Approximate values: calculated results with some random noise added.

The approximate HSE06 data give the energy difference ΔE (As site in the bulk-like region of GaAs minus main interfacial site) for the Al0.25Ga0.75As/GaAs(001) heterostructure with an interfacial As atom replaced by Se (1.56×10¹⁴ atoms/cm²) as 0.0 eV.
With approximate r2SCAN+rVV10 with HSE06 band edges, the VBM of HfSe2 relative to Mo0.5W0.5S2 for W0.5Mo0.5S2/hafnium diselenide bilayer (remark: this method failed a lab check: barrier for holes) is 0.5 eV.
In the case of a Σ13(510) grain boundary in Cu with C in hole 1 and C for its roomy atom, the segregation energy normalized by the number of defects from approximate r2SCAN (Ansatz, relaxing) is -0.89 eV.
Turning to substitutional Be on Ge or Si sites at the Si0.75Ge0.25/Si(110) interface (0.6×10¹⁴ atoms/cm²) (remark: the alloy is an ordered stand-in), the approximate r2SCAN impurity energy at the interface relative to the Si interior amounts to -0.33 eV.
Approximate HSE06 trap depth Ec − Et (5+/3+) for the sulfur–hydrogen complex (S_O–H_i) in monoclinic HfO2 (P21/c, No. 14) (remark: S_O–H_i(+5) may not be converged; a level of S_O–H_i may be missing): 4.3 eV.
For the energy of segregation from the bulk for the As-for-Si substitution at plane 5, site 4 (4-fold coordinated by Si) in a-Ti0.50Si0.50-on-Si contact sample 14, the approximate r2SCAN (Ansatz, on VASP's structure, cells: 2) value is -0.37 eV.
For reference, the approximate r2SCAN migration energy barrier Em parallel to the (0 0 1) plane for hafnium interstitial migration in hexagonal La2O3 (q = +4) is 1.17 eV.
The value we adopt for the approximate HSE06 with spin–orbit coupling VBM of MgSe relative to In0.25Al0.75P0.5Sb0.5 of the magnesium selenide/In0.25Al0.75P0.5Sb0.5 heterojunction grown on InP(110) is -1.85 eV.
The approximate HSE06 number for the binding energy of the complex for EF at the CBM (positive means attraction) of the yttrium–oxygen complex (Y_Al–O_i) in corundum (Al2O3) (remark: Y_Al–O_i(-2) is lower with its parts further apart) is 0.7 eV.
The bulk-to-interface segregation energy ΔE_seg (In0.5Al0.5As bulk reference) that approximate r2SCAN assigns to interfacial O occupying As or P lattice sites in the In0.5Al0.5As/InP(001) heterostructure (1.43×10¹⁴ atoms/cm²) is 0.4 eV.
